Crystal	Symmetry	Theory	Predicted VBM–CBM gap [eV]
N12 O20 Pb1 Sr6	Pm	ML-DD-r2SCANH with spin-orbit coupling	5.72